Surrogate-model predictions

## R-3m BaNiF6(11-20) on Fm-3m PbF2(111)
ML-predicted r²SCAN+rVV10 results
work of separation: 0.6 J/m²

## Mg(10-11) on top of ThN(100)
ML-predicted r²SCAN+rVV10 results
work of separation: 1.25 J/m²